Calculated results with some random noise added

Crystal & Symmetry & System & Method & Transition level above valence band (0/-1) [eV] \\
\hline
beta-Si3N4 & P63/m & C on N's site next to C on Si's site & approximate HSE06 & 2.41 \\